{"compound": "SiPSe", "space_group": "I-42d, No. 122", "method": "ML-r²SCAN", "bulk modulus K [GPa]": 25.3}